Surrogate-model predictions:

Al6CuDy10InNi18 in C2/c / ML-r2SCAN / bulk modulus K 114 GPa
Cr3Cu4S14Ti3 in P-31c / ML-PBEsol / bulk modulus K 91 GPa
B2Ca3O6 in P-1 / ML-r2SCAN / bulk modulus K 92 GPa
CaLa2P in P4/mmm / ML-r2SCAN+rVV10 / bulk modulus K 38.6 GPa
O11RhRu5 in P3m1 / ML-r2SCAN / bulk modulus K 238 GPa
AlGa7Mo7S14Si2Y17 in P4/mmm / ML-r2SCAN / bulk modulus K 100 GPa
Mn3O8Pa2 in C2/m / ML-r2SCAN+U / bulk modulus K 130 GPa
Sb6V in R-3 / ML-r2SCAN+rVV10 / bulk modulus K 49.1 GPa